Neural-network predictions for materials that may not exist (not first-principles results).

ML-DFT-r2SCAN predicts that orthorhombic Sn9In2Sr3 [Immm, orthorhombic] has a ħω_p of 4.2 eV.